Estimates, from a fitted model

Columns: ML-estimated atomic volume [Å³]; ML-estimated bulk modulus B [GPa]
Ca8Sc8O23, 12.6 138
C8H9NO5Se, 10.2 13.4
BaCaGe3 (Cmce), 27 44.6